ML-r²SCAN gives Rh and Ta on each other's sites in Ta2RhC in P63/mmc (charge: 0) a formation energy of a close antisite pair of 2.6 eV.